Compound	Symmetry	Method	Room-temperature resistivity [μΩ-cm]
Sn2Te3	P-3m1	ML-PBEsol	66
Ru5Ge	Cmmm	ML-r²SCAN	37.2
Sc2GePdPt	P6mm	ML-r²SCAN	39.0
In3Te4	Fd-3m	ML-r²SCAN	121
GaV2B6	Cmmm	ML-r²SCAN	22.3
Dy3NiAl3Sb2	P-62m	ML-r²SCAN	49
PuAs3	Pm-3m	ML-PBEsol	58
Ti5VC4	C2/m	ML-r²SCAN	83
Ho3Mg3Zn2Ge	P-3m1	ML-r²SCAN	52
Hf10C6As5	P-6m2	ML-r²SCAN	26.1
ScZrVNi3	P-1	ML-r²SCAN	82
La2Pt3Si	R-3m	ML-r²SCAN	38.9
Nb3Si5	P-62m	ML-r²SCAN	60
Mg2ScCo12As9	P4/mmm	ML-r²SCAN	37.6
InGeSb	Pnma	ML-r²SCAN	49
Pr3PdBi10	P42/nmc	ML-r²SCAN	71
Co3IrPd2	P-1	ML-PBEsol + SOC	13.6
BaCd2Sb2	P63/mmc	ML-PBEsol	62
LaZr2C18	P-1	ML-r²SCAN	25.4
Ni2GaSi3	Pn-3m	ML-r²SCAN	8.3
Sc8GaSeS4	P4/mmm	ML-r²SCAN	57
Ti3YAl2O	Fd-3m	ML-r²SCAN	167
CoPd6Zn5	P-62m	ML-r²SCAN	8.9
ThN	Fm-3m	ML-r²SCAN	13.1